Surrogate-model predictions

[surrogate r2SCAN+rVV10] orthorhombic ScGe2(010)/tetragonal Mo3B2(100): work per unit area to separate the interface into two free surfaces = 4.1 J m⁻²
[surrogate r2SCAN+rVV10] C15 LuIr2(111)/hexagonal WSe2(0001) (remark: this method failed a lab check: work of separation): work per unit area to separate the interface into two free surfaces = 0.99 J m⁻²